Machine-learning estimates, not calculations

surrogate r²SCAN+rVV10 gives the R-3m LiPb(11-20)/Fm-3m Al(111) interface a work of separation of 1.09 J/m².

surrogate r²SCAN+rVV10 gives the Pmmn Cu3Al(021)/P4/mmm TiAl(101) interface a work of separation of 3.36 J/m².